Estimates, from a fitted model

Columns: ML-estimated band gap [eV]; ML-estimated static dielectric constant; ML-estimated Debye temperature [kelvin]; ML-estimated high-frequency relative permittivity
Pd2C2S3Cl4: 2.16 5.3 154 4.5
LiV0.9Ta0.1CuO4 (Imma): 2.17 12.5 492 4.6
Rb2Ga2P2Se9: 2.38 8.9 175 5.2
Gd2GeSe5: 1.38 18.8 225 9
C0.96O0.04: 2.15 5.7 955 5.8
Cu2CrO5: 1.43 8.9 357 5.5
Gd3.5Sc0.5S6: 2.05 20.8 289 7.4
Al1.76Ga0.24O3: 8.09 10.5 918 3.1